Estimates, from a fitted model

Columns: ML-estimated band gap [eV]; ML-estimated rigidity modulus [GPa]; ML-estimated Young's modulus [GPa]; ML-estimated volume per atom [Å³]; ML-estimated highest phonon frequency [cm-1]
K0.4Rb0.6F = 10.1, 14.5, 37.4, 21, 205
AlCuIn3S7 = 1.7, 26.9, 70, 21, 459
OsSi4 = 0.58, 102, 251, 14.6, 482
KSmZnSe3 [Cmcm] = 2.5, 17.1, 43.4, 28, 226
Sr0.67Ca0.33CuO2 = 1.2, 62, 161, 13.2, 591
BaBiBrO2 = 3.5, 19.1, 49.5, 23, 530
Pb1.01In0.01Si0.0096P0.0004Te = 0.34, 22.6, 58, 33, 39.9
In4Ge3S10 = 2.1, 18.4, 47.4, 23, 400
KGaS3 = 2.8, 11.4, 29.7, 25, 455
Na8N2Se = 1.5, 17.3, 42.3, 21, 418
KCa5La5Al4O19 = 5.7, 68, 166, 13.3, 759
K2SnI6 = 1.5, 4.73, 12.3, 42, 177
Na2Cd3Sn2Se8 = 2.0, 10.3, 27.4, 29, 257
Pr0.8Sm0.2ZnAsO = 1.7, 43.0, 105, 18.4, 448
Zn2Os2O7 = 0.17, 75, 198, 10.9, 723
K0.95Rb0.05Cl = 8.3, 9.1, 22.7, 32, 155
Tm0.4Sc0.6Cu3Te3 = 0.22, 26.2, 67, 23, 231
CsAlS2 [I-42d] = 4.9, 11.7, 29.7, 29, 499
LiSr0.2Mg0.8P [F-43m] = 2.1, 43.6, 101, 18.8, 387
CsNdTe3O8 = 3.4, 21.3, 54, 18.1, 768
SbP = 0.8, 28.2, 69, 24, 307
NdSc0.97Y0.03O3 [Pnma] = 5.6, 88, 220, 12.9, 666
Ba0.99Zn0.01Pt2S3 [P41212] = 1.6, 13.4, 36.7, 23, 364
CsCeCd0.25Zn0.75Se3 [Cmcm] = 2.4, 13.2, 34.5, 32, 241